Approximate values: calculated results with some random noise added.

With exchange and correlation described by approximate HSE06 hybrid DFT, the conduction-band offset (Si0.75Ge0.25 minus Si) for the interface of Si0.75Ge0.25 on Si(001) (remark: the alloy is an ordered stand-in) is about -0.1 eV.
At the approximate HSE06 hybrid DFT level, the conduction-band offset (Ge minus Si) for the Ge/Si(111) interface is 0.2 eV.
Based on approximate HSE06 hybrid DFT, the conduction-band offset (Ge minus Si) for the Ge/Si(111) interface is estimated at about 0.33 eV.
Approximate r2SCAN meta-GGA predicts the conduction-band offset (In0.5Ga0.5As minus InP) for the interface of In0.5Ga0.5As on InP(001) to be -0.3 eV.
This section concerns the GaAs/Ge(110) interface, whose conduction-band offset (GaAs minus Ge) in approximate HSE06 hybrid DFT is -0.02 eV.
Using approximate HSE06 hybrid DFT, we find that the conduction-band offset (Si minus Si0.75Ge0.25) for the interface of Si on Si0.75Ge0.25(001) (remark: the alloy is an ordered stand-in) is -0.15 eV.
For the interface of In0.5Ga0.5P on GaAs(001), approximate HSE06 hybrid DFT gives the conduction-band offset (In0.5Ga0.5P minus GaAs) as about -0.12 eV.
Note on the Al0.25Ga0.75As/GaAs(001) interface: conduction-band offset (Al0.25Ga0.75As minus GaAs) with approximate HSE06 hybrid DFT is about 0.13 eV.
Result for the interface of In0.5Ga0.5P on GaAs(001), approximate r2SCAN meta-GGA level, conduction-band offset (In0.5Ga0.5P minus GaAs): 0.17 eV.
Estimated conduction-band offset (AlN minus GaN) for the AlN/GaN(0001) interface (approximate HSE06 hybrid DFT): about 1.45 eV.
The approximate r2SCAN meta-GGA prediction for the conduction-band offset (AlAs minus GaAs) of the AlAs/GaAs(001) interface is 0.20 eV.
Approximate HSE06 hybrid DFT | the Ge/Si(001) interface | conduction-band offset (Ge minus Si) | 0.28 eV
